Surrogate-model predictions

When Fe_{i} diffusion in orthorhombic yttrium(III) fluoride (1+ charge state) is calculated with ML-r2SCAN, the migration barrier is 1.07 eV.

When S_{i} diffusion in GaAs (gallium monoarsenide) (1+ charge state) is calculated with ML-predicted r2SCAN, the migration barrier is 1.04 eV.

When Sb_{i} diffusion in garnet Y3Al5O12 (5+ charge state) is calculated with ML-r2SCAN, the migration barrier is 2.01 eV.

We ran ML-r2SCAN on H_{i} diffusion in rutile germanium(IV) oxide (1- charge state) and found that its migration barrier is 0.8 eV.

We ran ML-predicted r2SCAN on H migration by the vacancy mechanism in Ti [P63/mmc] (hcp, on Ti's site, paired with a vacancy of Ti) and found that its migration barrier is 0.78 eV.

When Al migration by the interstitial mechanism in In2O3 [Ia-3] (bixbyite, charge +1) is calculated with ML-estimated HSE06, the migration barrier is 1.37 eV.

We ran ML-predicted r2SCAN on Mo migration by the interstitial mechanism in GaSb [F-43m] (zinc-blende, charge 0) and found that its migration barrier is 0.83 eV.

When Fe_{i} diffusion in bulk 2H-tungsten(IV) selenide (2+ charge state) is calculated with surrogate r2SCAN, the migration barrier is 0.95 eV.

We ran ML-estimated HSE06 on Hf-vacancy-assisted migration of Hf-site Fe in monoclinic hafnium(IV) oxide (neutral charge state) and found that its migration barrier is 3.05 eV.

When S_{i} diffusion in GaN (gallium mononitride) (2+ charge state) is calculated with ML-r2SCAN, the migration barrier is 1.21 eV.

When interstitial vanadium diffusion in fluorite-type calcium difluoride (3+ charge state) is calculated with ML-predicted r2SCAN, the migration barrier is 2.21 eV.

We ran ML-estimated HSE06 on Zn-vacancy-assisted migration of Zn-site As in ZnO (zinc monoxide) (1+ charge state) and found that its migration barrier is 2.33 eV.

When Cl migration by the vacancy mechanism in MgO [Fm-3m] (rock-salt, on O's site, paired with a vacancy of O, charge +1) is calculated with ML-HSE06, the migration barrier is 4.64 eV.

We ran ML-predicted r2SCAN on Ge_{i} diffusion in ZnSe (zinc monoselenide) (2- charge state) and found that its migration barrier is 1.02 eV.

We ran estimated r2SCAN on O-vacancy-assisted migration of O-site Te in hexagonal lanthanum sesquioxide (neutral charge state) and found that its migration barrier is 3.02 eV.

When Sr_{i} diffusion in zinc-blende ZnS (2+ charge state) is calculated with surrogate HSE06, the migration barrier is 1.14 eV.

We ran surrogate HSE06 on F_{i} diffusion in θ-aluminum(III) oxide (1+ charge state) and found that its migration barrier is 1.93 eV.

When Au_{i} diffusion in AlAs (aluminium arsenide) (1+ charge state) is calculated with estimated r2SCAN, the migration barrier is 0.49 eV.

We ran estimated r2SCAN on Pd_{i} diffusion in rhombohedral lanthanum aluminium oxide (3+ charge state) and found that its migration barrier is 2.33 eV.

When W migration by the interstitial mechanism in BeO [P63mc] (wurtzite, charge 0) is calculated with surrogate HSE06, the migration barrier is 1.99 eV.

We ran ML-HSE06 on Ni migration by the vacancy mechanism in SiC [P63mc] (4H, on Si's site, paired with a vacancy of Si, charge 0) and found that its migration barrier is 4.59 eV.

When Pd_{i} diffusion in monoclinic zirconium(IV) oxide (3+ charge state) is calculated with ML-predicted HSE06, the migration barrier is 3.14 eV.

We ran ML-estimated HSE06 on In_{i} diffusion in anatase titanium(IV) oxide (1+ charge state) and found that its migration barrier is 0.9 eV.

We ran surrogate HSE06 on As_{i} diffusion in rhombohedral yttrium oxide fluoride (1+ charge state) and found that its migration barrier is 1.45 eV.